Machine-learning estimates for known or invented materials:

Q: What does ML-r2SCAN+U give for the (21-1) surface of RbNiO2 (space group P-1)?
A: The height of occupied surface states above the valence-band maximum (VBM) is 0.304 eV.